Sc2GeSiN4 (Pmn21) / ML-r2SCAN / vibrational free energy at 200 K: 72.7 meV per atom
yttrium iridate (Fd-3m, #227) / ML-r2SCAN / vibrational free energy at 200 K: 55.8 meV per atom
Ba2MgGe2OS6 (P-42_1m, #113) / ML-r2SCAN / vibrational free energy at 200 K: 20.5 meV per atom
AlSbO4 (P1) / ML-r2SCAN / vibrational free energy at 200 K: 77.4 meV per atom
ZrB2W2O11 (Pmn2_1, #31) / ML-r2SCAN / vibrational free energy at 200 K: 78.5 meV per atom
NaMgScTe3 (R3m, #160) / ML-r2SCAN / vibrational free energy at 200 K: -7.7 meV per atom
Ca2SnOF6 (Cc, #9) / ML-r2SCAN / vibrational free energy at 200 K: 39.1 meV per atom
SrCaGa4O8 (R3m) / ML-r2SCAN / vibrational free energy at 200 K: 53.2 meV per atom
Sr6Mo2WN9 (C2/m, #12) / ML-r2SCAN / vibrational free energy at 200 K: 39.6 meV per atom
NiP2TeO8 (P-1, #2) / ML-r²SCAN+U / vibrational free energy at 200 K: 77.7 meV per atom
NiIrVO6 (P-31c, #163) / ML-r²SCAN+U / vibrational free energy at 200 K: 61.3 meV per atom
Sr2RhO3F (P4/nmm, #129) / ML-r2SCAN / vibrational free energy at 200 K: 34.3 meV per atom
Cd3GaCr8S16 (R3m) / ML-r2SCAN / vibrational free energy at 200 K: 29.1 meV per atom
trizirconium tetranitride (Fd-3m, #227) / ML-r2SCAN / vibrational free energy at 200 K: 58.1 meV per atom
NdDyTe2 (R-3m, #166) / ML-r²SCAN+rVV10 / vibrational free energy at 200 K: -21.9 meV per atom
Cs2IrBr4Cl2 (I4/mmm, #139) / ML-r²SCAN+rVV10 / vibrational free energy at 200 K: -18.1 meV per atom
Ag2CdSnSe4 (I-42m) / ML-r²SCAN+rVV10 / vibrational free energy at 200 K: -19.0 meV per atom
As2Si3O9 (P6_3/m, #176) / ML-r²SCAN+rVV10 / vibrational free energy at 200 K: 80.9 meV per atom
EuCo2As2 (I4/mmm, #139) / ML-r2SCAN / vibrational free energy at 200 K: 7.6 meV per atom
Mg5Te4S (I-4) / ML-r²SCAN+rVV10 / vibrational free energy at 200 K: 5.1 meV per atom
Cs2PtSe2 (Immm, #71) / ML-r²SCAN+rVV10 / vibrational free energy at 200 K: -21.9 meV per atom
Ca10(SbO4)6Se (P-3, #147) / ML-r2SCAN / vibrational free energy at 200 K: 51.4 meV per atom
RbZr2N3 (I4/mmm, #139) / ML-r2SCAN / vibrational free energy at 200 K: 46.4 meV per atom
PdH3 (P321) / ML-r2SCAN / vibrational free energy at 200 K: 135.4 meV per atom
RbLi6(AlO3)2F (Pnma) / ML-r2SCAN / vibrational free energy at 200 K: 68.2 meV per atom
GdBS3 (Pna21) / ML-r²SCAN+rVV10 / vibrational free energy at 200 K: 38.2 meV per atom
Sr2AgBiO6 (P2_1/c, #14) / ML-r2SCAN / vibrational free energy at 200 K: 38.9 meV per atom
Mn3ZrN4 (Cmmm, #65) / ML-r2SCAN / vibrational free energy at 200 K: 50.7 meV per atom
Cs3AlO3 (P2_1/c, #14) / ML-r2SCAN / vibrational free energy at 200 K: 16.5 meV per atom
disodium trisulfide (Cmc2_1, #36) / ML-r²SCAN+rVV10 / vibrational free energy at 200 K: 12.4 meV per atom
Zn3InCoO6 (R3m, #160) / ML-r2SCAN / vibrational free energy at 200 K: 53.3 meV per atom
FeRh3 (Pm-3m, #221) / ML-r2SCAN / vibrational free energy at 200 K: 10.2 meV per atom